Surrogate-model predictions for known or invented materials (not calculations)

* SrSnxGe1−xO3 (x = 0.75)/YGaO3 (substrate: NaNbO3(001)): an ML model of a dielectric-dependent hybrid+SOC (remark: this method failed a lab check) ΔEc (YGaO3 relative to SrSn0.75Ge0.25O3) 2.18 eV
* PbHfxTi1−xO3 (x = 0.25)/CaHfO3 (substrate: KTa0.75Sb0.25O3(001)): an ML model of a dielectric-dependent hybrid+SOC (remark: this method failed a lab check) ΔEc (CaHfO3 relative to PbHf0.25Ti0.75O3) 2.85 eV
* Ba0.5Ca0.5Zr0.5Hf0.5O3/LaScO3 (substrate: SrTiO3(001)): an ML model of a dielectric-dependent hybrid+SOC (remark: this method failed a lab check) ΔEc (LaScO3 relative to Ba0.5Ca0.5Zr0.5Hf0.5O3) 0.99 eV
* β-(InxGa1−x)2O3 (x = 0.25)/β-Ga2O3 (substrate: β-Ga2O3(001)): an ML model of a dielectric-dependent hybrid+SOC (remark: this method failed a lab check) ΔEc (β-Ga2O3 relative to β-In0.5Ga1.5O3) 0.34 eV